{"compound": "indium monotelluride (100) (Fm3̄m) on yttrium niobate (010) (C2/c)", "method": "ML-r2SCAN+rVV10", "interfacial dipole shift [eV]": 0.0}